Estimates for ideal, clean interfaces

ML-r²SCAN+rVV10 predicts that BaF2(111) (Fm-3m) with a Pt2Ge(11-21) (P-62m) overlayer (remark: this method failed a lab check: work of separation) has a W_sep of 0.55 J m-2.
ML-r²SCAN+rVV10 gives PbS(111) (Fm-3m) with a MnAs(10-10) (P63/mmc) overlayer (remark: this method failed a lab check: work of separation) a W_sep of 0.38 J m-2.